Properties predicted by machine learning for possibly hypothetical materials (not first-principles results):

## Sc4SiSe3 (P2/c)
ML-r²SCAN results
bulk elastic modulus: 82 GPa

## AlO6V3 (No. 62)
ML-r²SCAN results
bulk elastic modulus: 212 GPa

## As2MgSr2 (No. 36)
ML-r²SCAN+rVV10 results
bulk elastic modulus: 44 GPa

## DyGa3Ru (No. 221)
ML-r²SCAN results
bulk elastic modulus: 124 GPa